Neural-network predictions for possibly hypothetical materials.

crystal; symmetry; method; me* [m_0]
NASICON-type KZr2(AsO4)3; -; ML-r2SCAN, without spin-orbit coupling, over all directions; 3.9
triclinic RbNa2AtH2; P-1; ML-r2SCAN; 0.40
monoclinic Li2SiPO8; P2_1/c; ML-r2SCAN; 14.8
triclinic C14H8O4; P-1; ML-r2SCAN+U; 4.2
Ba2TiCd10Te3S11; P21/c; ML-r2SCAN+rVV10; 3.5
cubic AgF3; F-43m; ML-r2SCAN+rVV10; 1.22
AlMo5O9; P2/c; ML-r2SCAN+U; 5.0
rhombohedral NaGaSe2; R-3m; ML-r2SCAN+rVV10, without spin-orbit coupling, over all directions; 0.30
trigonal Cs3BiSb2O6; P-3m1; ML-r2SCAN; 0.44
triclinic C16H12N2OS; P-1; ML-r2SCAN, without spin-orbit coupling, over all directions; 6.0
rhombohedral BaLi2Ni2PtF12; R3; ML-r2SCAN+U; 14.8
monoclinic Rb2Na5SiH11; Cm; ML-r2SCAN; 0.64